Compound  Space group  Case  Method  Remark  Result
Co2Sn2Th  I4/mmm, No. 139  -  ML-r²SCAN  -  R(633 nm) 46 %
O6P2Zn  C2/c, No. 15  substitutional N impurity at the O site, in the growth that favours it most  ML-r²SCAN with HSE06 band edges  further charges may be stable  formation energy E_f of the defect with charge +2 for a Fermi level at the top of the valence band 0.8 eV